Machine-learning estimates for known or invented materials.

formula & symmetry & case & functional & remark & result \\
\hline
BiCuSiSe4 & I-4 & - & ML-r²SCAN and r²SCAN+rVV10 & - & electronic permittivity 9.7 \\
β-Al1.25In0.5Ga0.25O3/β-Al0.25In0.5Ga1.25O3 interface grown on β-AlGaO3(−201) & - & - & an ML model of a dielectric-dependent hybrid+SOC & this method failed a lab check & hole barrier from the first layer into the second -0.28 eV \\
Al3InP4 & P-43m & Si-on-Al substitution & ML-HSE06 & further charges may be stable & transition level above valence band (0/-1) 2.44 eV \\
glassy Al0.06Ge0.32S0.62 & - & - & ML-r²SCAN+D3 & a learned potential made the glass & predicted gap without tail states 2.24 eV \\
Nb4Sr3O8Te & P63mc & - & ML-r2SCAN & - & energy of formation -2.73 eV/atom \\
Ni4CuN & C2/c & (110) surface & ML-r2SCAN & - & surface energy 1.91 J/m2 \\
In5CsS8 & C2/m & - & ML-r2SCAN & - & energy of formation -0.89 eV/atom \\
VSi2Ni8As & C2/m & - & ML-r2SCAN & - & predicted band gap 0.00 eV \\